Neither calculated nor measured, every value below is a machine-learned model's estimate of what the named method would find. Some random noise has been added.

For diamond-cubic germanium containing the Li interstitial attached to the vacancy-dopant cluster GaV, the attachment energy (one extra neutral interstitial joining a neutral cluster, positive if bound) at the ML-estimated DFT-HSE06 level of theory is about 1.3 eV.
The ML-estimated DFT-HSE06 number for the incremental interstitial binding energy of Cr at an interstitial site trapped by a dopant-vacancy complex of composition SbV in diamond-cubic germanium (Fd-3m) (remark: all defects neutral) is 3.0 eV.
For reference, the ML-estimated DFT-HSE06 binding energy of the complex (isolated defects minus complex) for neutral defects for Al_Si–Sb_Si in zinc-blende Si0.5Ge0.5 (F-43m, an ordered alloy) is about 1.55 eV.
In the ML-estimated DFT-HSE06 description of vanadium on Si's site next to interstitial C in zinc-blende SiGe (F-43m, an ordered alloy), the E$_{b}$ (neutral defects, energy released on pairing) is about 2.39 eV.
